ML estimates for materials that may not exist (not first-principles results):

We ran ML-DFT-r2SCAN on Ti8C3N5 (R-3m) and found that its shear modulus G is 211 GPa.